# Machine-learning estimates for possibly hypothetical materials (not first-principles results)

With ML-HSE06, we obtain for Ba2FeBiF10 (space group P2_1) an electronic contribution to the dielectric constant of 2.6.